A fitted model's guesses for possibly hypothetical materials (not calculations):

| Formula | Space group | System | Method | Surface energy [J/m^2] |
|---|---|---|---|---|
| tetragonal NaGa4N4 (sodium gallium nitride) | #87 | (310)-oriented surface | ML-r²SCAN | 0.8 |
| orthorhombic Rb2MnS3 (rubidium manganese sulfide) | #64 | (001)-oriented surface | ML-r²SCAN | 0.2 |
| Tb2Hf4MgN5 | P63/mmc | (11-20) surface | ML-GGA-PBEsol | 1.9 |
| tetragonal La14ScIn intermetallic | #123 | (101)-oriented surface | ML-r²SCAN | 0.8 |